# Properties predicted by machine learning for possibly hypothetical materials (not first-principles results)

Task: estimate the ML-r²SCAN result for Ti8Br5 (#166).
Answer: ΔH_f -0.74 eV atom⁻¹